# Approximate values from a learned model for known or invented materials

Crystal	Space group	Method	Estimated band gap [eV]
magnesium diarsenate	P-1	ML-DD-r²SCANH with spin-orbit coupling	7.19
UCo4P12	Im-3	ML-HSE06	0.00
Cs3HS2O8	C2/m	ML-HSE06	7.20
MnP15	P4/mmm	ML-HSE06	0.05
CrSn2O4(VO4)2	P-1	ML-HSE06	3.69
LiHgAl3As4	P-42m	ML-HSE06	1.66
BaSrZnWN4	P2_1/m	ML-HSE06	3.27
zinc tin trioxide	C2/m	ML-HSE06	3.04
AlHf3N4	Pm-3m	ML-HSE06	0.00
MnBeS2	Cm	ML-HSE06	3.27
Y2Mn3Te3O18	R-3c	ML-HSE06	3.96
LiYIn2Br6	Fm-3m	ML-HSE06	3.98